Predictions of a model fitted to DFT for real and hypothetical materials (not simulated directly):

BaAu2O4(112) (I4_1/a) deposited on CdZnTe2(001) (P-4m2) [zincblende (100)], coincidence cell 2 by ML-r2SCAN+rVV10 (remark: this method failed a lab check) => work of interfacial separation 1.57 J/m2
P21/c As2S3(010) on P4/nmm LaCuOSe(102) by ML-r2SCAN+rVV10 (remark: this method failed a lab check) => work of interfacial separation 0.52 J/m2
CaO2(001) (I4/mmm) deposited on SiO2(100) (P4_2/mnm) by ML-r2SCAN+rVV10 (remark: this method failed a lab check) => work of interfacial separation 0.32 J/m2
Ta2AlC(0001) (P6_3/mmc) deposited on MoO2(101) (P4_2/mnm), coincidence cell 2 by ML-r2SCAN+rVV10 (remark: this method failed a lab check) => work of interfacial separation 4.31 J/m2
La(111) (Fm-3m) deposited on NiF2(100) (P4_2/mnm) by ML-r2SCAN+rVV10 (remark: this method failed a lab check) => work of interfacial separation 2.47 J/m2
Al(100) (Fm-3m) deposited on CuGaSe2(101) (I-42d) by ML-r2SCAN+rVV10 (remark: this method failed a lab check) => work of interfacial separation 0.95 J/m2
Sb2Se3(100) (Pnma) deposited on WSe2(0001) (P6_3/mmc) by ML-r2SCAN+rVV10 (remark: this method failed a lab check) => work of interfacial separation 0.25 J/m2
BaB2Se6(001) (Cmce) deposited on Si(100) (Fd-3m), coincidence cell 4 by ML-r2SCAN+rVV10 (remark: this method failed a lab check) => work of interfacial separation 1.01 J/m2
Se(10-10) (P3_121) deposited on Cu(111) (Fm-3m) by ML-r2SCAN+rVV10 (remark: this method failed a lab check) => work of interfacial separation 1.53 J/m2
MgCu2(111) (Fd-3m) deposited on C(111) (Fd-3m), coincidence cell 2 by ML-r2SCAN+rVV10 (remark: this method failed a lab check) => work of interfacial separation 4.79 J/m2
Ag(111) (Fm-3m) deposited on Te4O9(0001) (R-3) by ML-r2SCAN+rVV10 (remark: this method failed a lab check) => work of interfacial separation 0.56 J/m2
P-3m1 La2O3(0001) on P63/mmc Ru2B3(10-10) by ML-r2SCAN+rVV10 (remark: this method failed a lab check) => work of interfacial separation 1.86 J/m2